Surrogate-model predictions for possibly hypothetical materials (not calculations):

Sm3YBi4 (space group Cmmm) by ML-r2SCAN+rVV10 => plasma energy ħω_p 1.99 eV
ordered Al2.5Ga1.5Ge5Pt10Rh (space group Pmmm) by ML-r²SCAN => plasma energy ħω_p 3.54 eV